Properties predicted by machine learning for materials that may not exist.

We ran ML-r2SCAN+rVV10 on ruthenium aluminide (110) covered by indium(001) (remark: this method failed a lab check) and found that its work of separation is 2.6 J/m^2.
We ran ML-r2SCAN+rVV10 on boron arsenide (110) covered by Sb<sub>2</sub>Te(0001) (remark: this method failed a lab check) and found that its work of separation is 0.5 J/m^2.
We ran ML-r2SCAN+rVV10 on tungsten disilicide (001) covered by V<sub>3</sub>B<sub>4</sub>(001) (remark: this method failed a lab check) and found that its work of separation is 4.9 J/m^2.
When Pm-3m ScAl3(100) on R3m BaTiO3(11-20) is calculated with ML-r2SCAN+rVV10 (remark: this method failed a lab check), the work of separation is 1.7 J/m^2.
We ran ML-r2SCAN+rVV10 on indium phosphide (110) covered by HoNiSb(110) (remark: this method failed a lab check) and found that its work of separation is 1.7 J/m^2.
When tungsten disulfide (0001) covered by cesium peroxide (011) is calculated with ML-r2SCAN+rVV10 (remark: this method failed a lab check), the work of separation is 0.3 J/m^2.
We ran ML-r2SCAN+rVV10 on barium hexafluoronickelate(IV) (10-10) covered by bismuth orthosilicate (100) (remark: this method failed a lab check) and found that its work of separation is 0.4 J/m^2.
We ran ML-r2SCAN+rVV10 on cadmium tin phosphide (100) covered by copper dialuminide (101) (remark: this method failed a lab check) and found that its work of separation is 1.4 J/m^2.
When barium magnesium niobate (01-11) covered by silicon carbide (110) [F-43m] is calculated with ML-r2SCAN+rVV10 (remark: this method failed a lab check), the work of separation is 2.1 J/m^2.
We ran ML-r2SCAN+rVV10 on RbSmSe<sub>2</sub>(11-20) covered by chromia(0001) (remark: this method failed a lab check) and found that its work of separation is 1.0 J/m^2.
When yttrium orthosilicate (20-1) covered by cubic zirconia(110) is calculated with ML-r2SCAN+rVV10 (remark: this method failed a lab check), the work of separation is 1.8 J/m^2.
We ran ML-r2SCAN+rVV10 on copper zinc germanium selenide (001) covered by Co<sub>2</sub>MnAl(100) (remark: this method failed a lab check) and found that its work of separation is 2.2 J/m^2.
We ran ML-r2SCAN+rVV10 on P4/mmm CoPt(101) on Pbcn Mo2C(101) (remark: this method failed a lab check) and found that its work of separation is 4.1 J/m^2.
When copper niobium selenide (110) covered by zinc silicon arsenide (100) is calculated with ML-r2SCAN+rVV10 (remark: this method failed a lab check), the work of separation is 0.7 J/m^2.
We ran ML-r2SCAN+rVV10 on P-6m2 ZrTe(10-11) on Pnma Sn2S3(001) (remark: this method failed a lab check) and found that its work of separation is 2.0 J/m^2.
We ran ML-r2SCAN+rVV10 on hexagonal cadmium sulfide (10-10) covered by silver sulfate (001) (remark: this method failed a lab check) and found that its work of separation is 0.8 J/m^2.
We ran ML-r2SCAN+rVV10 on tungsten disulfide (0001) covered by lithium bromide (100) (remark: this method failed a lab check) and found that its work of separation is 0.3 J/m^2.
We ran ML-r2SCAN+rVV10 on P4/nmm PrOI(001) on Pnma PtSi(101) (remark: this method failed a lab check) and found that its work of separation is 0.4 J/m^2.
We ran ML-r2SCAN+rVV10 on zinc oxide (11-20) covered by tungsten mononitride (10-12) (remark: this method failed a lab check) and found that its work of separation is 3.0 J/m^2.
We ran ML-r2SCAN+rVV10 on rubidium selenide (111) covered by SrPd<sub>2</sub>(110) (remark: this method failed a lab check) and found that its work of separation is 0.8 J/m^2.
When R-3m PdCoO2(0001) on R-3m RbDyO2(0001) is calculated with ML-r2SCAN+rVV10 (remark: this method failed a lab check), the work of separation is 0.7 J/m^2.
When yttrium niobate (010) covered by tantalum(110) is calculated with ML-r2SCAN+rVV10 (remark: this method failed a lab check), the work of separation is 1.9 J/m^2.
We ran ML-r2SCAN+rVV10 on I4/mcm KN3(112) on Im-3m Cr(110) (remark: this method failed a lab check) and found that its work of separation is 1.6 J/m^2.
When R-3m LiPb(10-11) on R-3c Al2O3(01-12) is calculated with ML-r2SCAN+rVV10 (remark: this method failed a lab check), the work of separation is 1.1 J/m^2.
When gallium fluoride (0001) covered by barium orthovanadate (0001), fit 2 is calculated with ML-r2SCAN+rVV10 (remark: this method failed a lab check), the work of separation is 0.3 J/m^2.
When YMg(110) covered by calcium pyroniobate (110) is calculated with ML-r2SCAN+rVV10 (remark: this method failed a lab check), the work of separation is 1.9 J/m^2.
When Pm-3m HoMg(100) on Fm-3m TbAs(100) is calculated with ML-r2SCAN+rVV10 (remark: this method failed a lab check), the work of separation is 1.7 J/m^2.
We ran ML-r2SCAN+rVV10 on zinc gallate (110) covered by TiPtGe(110) (remark: this method failed a lab check) and found that its work of separation is 2.6 J/m^2.
When phosphorus(010) covered by potassium sulfide (110) is calculated with ML-r2SCAN+rVV10 (remark: this method failed a lab check), the work of separation is 0.3 J/m^2.
We ran ML-r2SCAN+rVV10 on indium nitride (0001)A covered by aluminum carbide (0001) (remark: this method failed a lab check) and found that its work of separation is 2.0 J/m^2.
When ditungsten carbide (010) covered by hexagonal boron nitride (0001) is calculated with ML-r2SCAN+rVV10 (remark: this method failed a lab check), the work of separation is 0.7 J/m^2.
We ran ML-r2SCAN+rVV10 on SrGeTeO<sub>6</sub>(0001) covered by RuIn<sub>3</sub>(101) (remark: this method failed a lab check) and found that its work of separation is 0.9 J/m^2.